Output of a DFT surrogate for possibly hypothetical materials (not first-principles results).

With ML-r2SCAN meta-GGA, we obtain for the (100) surface of CaAl2O4 (space group P21/c) an ionization potential (IP) of 5.4 eV.